These calculated values have been blurred a little, so none is exact.

Note on In0.8125Al0.1875As0.6875Sb0.3125/Al0.5Ga0.5As0.5Sb0.5 on GaSb(001): conduction-band edge of Al0.5Ga0.5As0.5Sb0.5 above that of In0.8125Al0.1875As0.6875Sb0.3125 with approximate HSE06 + spin-orbit coupling is 0.7 eV.
In this work, the conduction-band edge of La0.5Bi0.5InO3 above that of NaTa0.5Nb0.5O3 for the junction between NaNb0.5Ta0.5O3 and Bi0.5La0.5InO3, (001) orientation, at the in-plane lattice constant of BaTiO3 (remark: this method failed a lab check: barrier for electrons) at the approximate dielectric-dependent hybrid + spin-orbit coupling level is 1.1 eV.
Checked the approximate HSE06 + spin-orbit coupling conduction-band edge of In0.5625Al0.4375As above that of In0.8125Al0.1875As0.25P0.75 for the junction between In0.8125Al0.1875As0.25P0.75 and Al0.4375In0.5625As, (001) orientation, at the in-plane lattice constant of InP and got about 0.05 eV.
The approximate dielectric-dependent hybrid + spin-orbit coupling functional places the conduction-band edge of β-Al0.5Ga1.5O3 above that of β-Al1.25In0.25Ga0.5O3 for the junction between β-Al1.25In0.25Ga0.5O3 and β-Ga1.5Al0.5O3, (−201) orientation, at the in-plane lattice constant of β-Ga2O3 at -0.24 eV.
Based on approximate HSE06 + spin-orbit coupling, the conduction-band edge of ZnTe above that of Zn0.3125Cd0.6875S0.4375Te0.5625 for the junction between Zn0.3125Cd0.6875S0.4375Te0.5625 and ZnTe, (001) orientation, at the in-plane lattice constant of ZnTe is estimated at about 1.10 eV.
For the junction between Ga0.5625Al0.4375Sb and InSb0.375P0.625, (001) orientation, at the in-plane lattice constant of Al0.4375Ga0.5625Sb, we find the approximate HSE06 + spin-orbit coupling conduction-band edge of InP0.625Sb0.375 above that of Al0.4375Ga0.5625Sb to be about -0.95 eV.
For the junction between GaAs and Zn0.5Hg0.5S, (110) orientation, at the in-plane lattice constant of GaAs (remark: this method failed a lab check: barrier for electrons), the approximate HSE06 + spin-orbit coupling conduction-band edge of Hg0.5Zn0.5S above that of GaAs is about -0.86 eV.
